Approximate values: calculated results with some random noise added.

The approximate DFT-HSE06 number for the association energy for C_O^3+ + Nb_Hf^1+ -> (C_O–Nb_Hf)^4+ (isolated defects minus complex) of the C_O-Nb_Hf complex in m-hafnium oxide is -0.06 eV.
For Na in an interfacial interstitial site of the Si0.75Ge0.25/Si(001) heterostructure (0.84×10¹⁴/cm²) (remark: the alloy is an ordered stand-in), we find the approximate DFT-r2SCAN E(impurity at interface) − E(impurity in bulk Si) to be -0.11 eV.
Next is Ru interstitial migration in orthorhombic yttrium fluoride (q = +1, unpaired electrons: 1), where approximate DFT-r2SCAN puts the energy barrier for migration along [0 1 0] at 1.52 eV.
We consider substitutional Sb at Ge site 5, coordinated by 3 Ti, 1 Ge and 1 Si, on the film side of the a-Ti0.50(Si,Ge)0.50/Si0.5Ge0.5 interface (wide sample 10), for which the approximate r2SCAN (VASP, relaxed) E_seg relative to the bulk is about -1.4 eV.
The approximate DFT-HSE06 result for the E(impurity at interface) − E(impurity in bulk Si) of H in an interfacial interstitial site of the Si0.5Ge0.5/Si(110) heterostructure (1.19×10¹⁴/cm²) (remark: the alloy is an ordered stand-in) is about 0.0 eV.
When a substitutional Be impurity (Ge or Si site) at the Ge-on-Si(001) interface (0.84×10¹⁴/cm²) is treated with approximate DFT-r2SCAN, the E(impurity at interface) − E(impurity in bulk Ge) is 0.3 eV.
The table lists the approximate DFT-r2SCAN segregation energy normalized by the number of defects for the Mo Σ13(134) GB with interstitial O at site 3, substitutional O at the large-volume site and a vacancy at the small-volume site as -2.2 eV.
Approximate r2SCAN (Ansatz, on a learned potential's structure, mesh ang: 32) segregation energy normalized by the number of defects for the O-doped Cu Σ3(112) grain boundary (interstitial site 1): about -0.89 eV.
Turning to B on C's site next to B on C's site in 4H-SiC (P63mc) (remark: B_C–B_C(+4) may not be converged; at or just beyond a band edge in HSE06), the approximate DFT-HSE06 (1+/4+) defect level below the bottom of the conduction band amounts to 2.91 eV.
For antimonene on WS2, approximate r2SCAN+rVV10 with HSE06 band edges gives the CBO (antimonene − WS2) as 0.24 eV.
What does approximate DFT-r2SCAN give for the lowest energy found at a separation of 3.73 Å relative to the nearest-neighbor pair (charge state 0) of the Al_Ga-As_N complex in wurtzite gallium nitride? about -0.11 eV.
The approximate HSE06+SOC number for the E_seg relative to the bulk of substitutional P on Si site 1 (2 Ge and 2 Si neighbors) in layer 3 of the a-Ti0.50(Si,Ge)0.50/Si0.5Ge0.5 interface (sample 6) is -1.46 eV.
The entry for As migration by the interstitial mechanism in ZnO (P63mc, wurtzite, charge +3) (remark: In r2SCAN a form with the displaced host atom further from the guest, or the host further rearranged, lies up to 0.4 eV below the lowest compact form) records the approximate DFT-r2SCAN upper bound to the energy barrier for migration in three dimensions as about 1.54 eV.
